# Learned estimates of DFT results

crystal & space group & method & resistivity times mean free path along best axis [×10⁻¹⁶ Ω m²] \\
\hline
intermetallic AgAuCu & I4mm & ML-r²SCAN & 9 \\
SrPtSn2 & P21/m & ML-r²SCAN & 15 \\
Sc$_2$Cd$_2$CoPdS$_6$ & P6/mmm & ML-r²SCAN & 40 \\
magnesium scandium sulfide MgSc$_2$S$_3$ & Immm & ML-r²SCAN+rVV10 & 12 \\
titanium telluride Ti$_7$Te$_2$ & P-62m & ML-r²SCAN & 20 \\
intermetallic Sr$_6$La$_2$Al$_3$Co$_2$ & C2/m & ML-r²SCAN & 32 \\
La$_2$YAu$_2$Al$_2$Si$_4$ & Immm & ML-r²SCAN & 20 \\
intermetallic La$_6$Co$_2$Sn & C2/m & ML-r²SCAN & 22 \\
intermetallic V$_6$FeCo & Amm2 & ML-r²SCAN & 9 \\
yttrium gallium silicide Y$_3$Ga$_3$Si$_2$ & Cmcm & ML-r²SCAN & 19 \\
intermetallic InFe$_9$Sn$_2$ & P4/mmm & ML-r²SCAN & 12 \\
La4HfO3 & P2/c & ML-r²SCAN & 26 \\
magnesium iridium gallium arsenide Mg$_2$Ir$_4$GaAs$_3$ & P-4m2 & ML-r²SCAN & 18 \\
CaPt2AlGe & P4/nmm & ML-r²SCAN & 10 \\
ScRhAu2 & P4/mmm & ML-r²SCAN & 33 \\
La4FeNi6B7 & P3m1 & ML-r²SCAN & 27 \\